Estimates from a network trained on simulations for known or invented materials (not simulated directly):

LaSi2 deposited on AlGaN2(10-10)
functional: ML-r2SCAN with HSE06 band edges
remark: this method failed a lab check
n-type Schottky barrier: 1.54 eV

orthorhombic ScCoSn [Pnma], Co–Sc antisite pair, charge: 0
functional: ML-DFT (r2SCAN)
formation energy of a pair of neighbouring anti-site defects: 2.11 eV